Estimated by a model fitted to DFT

Ag3PS4 (100) (Pmn2_1) on an AgCd2GaS4 (100) (Pmn2_1) substrate by surrogate r2SCAN+rVV10 => work of separation 0.64 J/m²